# Machine-learning estimates for materials that may not exist (not calculations)

Ta3FeO6 (R-3), (01-12) surface by ML-DFT (r2SCAN) → surface energy 1.20 J/m²
NiMg2O3 (P-3m1), (10-12) surface by ML-DFT (r2SCAN) → surface energy 1.07 J/m²